* C3S2 (Cmce, orthorhombic), B-for-C substitution: an ML model of the study of a defect (r2SCAN+rVV10, against HSE06's band edges) (remark: further charges may be stable) defect's formation energy in mid-gap, under the growth that favours it 1.11 eV